# Learned estimates of DFT results

When NiAl(110) bonded to Y₂O₃(110) is calculated with ML-r²SCAN+rVV10 (remark: this method failed a lab check), the work of separation W_sep is 1.32 J m⁻².
When Pt(001) bonded to Si-terminated Ti₃SiC₂(0001) is calculated with ML-r²SCAN+rVV10 (remark: this method failed a lab check), the work of separation W_sep is 5.08 J m⁻².
We ran ML-r²SCAN+rVV10 on In(101) on B-ended VB2(0001) (aluminium diboride structure) (remark: this method failed a lab check) and found that its work of separation W_sep is 1.88 J m⁻².
We ran ML-r²SCAN+rVV10 on Pd(111) bonded to BaSO₄(001) (remark: this method failed a lab check) and found that its work of separation W_sep is 0.59 J m⁻².
When CuZn(110) bonded to MoB(110) is calculated with ML-r²SCAN+rVV10 (remark: this method failed a lab check), the work of separation W_sep is 3.11 J m⁻².
When Pd(111) bonded to Ta₃N₅(110) is calculated with ML-r²SCAN+rVV10 (remark: this method failed a lab check), the work of separation W_sep is 2.02 J m⁻².
When Ru(0001) bonded to KMgF₃(110) is calculated with ML-r²SCAN+rVV10 (remark: this method failed a lab check), the work of separation W_sep is 0.65 J m⁻².
We ran ML-r²SCAN+rVV10 on Cu(111) bonded to LaInO₃(010) (remark: this method failed a lab check) and found that its work of separation W_sep is 2.00 J m⁻².
When Ga(010) bonded to K-terminated KMgF₃(001) is calculated with ML-r²SCAN+rVV10 (remark: this method failed a lab check), the work of separation W_sep is 0.19 J m⁻².
We ran ML-r²SCAN+rVV10 on Pt(111) bonded to Ti₂N(101) (remark: this method failed a lab check) and found that its work of separation W_sep is 4.48 J m⁻².
We ran ML-r²SCAN+rVV10 on Cu(111) bonded to α-cristobalite-structured SiO₂(111) (remark: this method failed a lab check) and found that its work of separation W_sep is 0.64 J m⁻².
When Rh(001) bonded to C49-structured TiSi₂(111) is calculated with ML-r²SCAN+rVV10 (remark: this method failed a lab check), the work of separation W_sep is 5.02 J m⁻².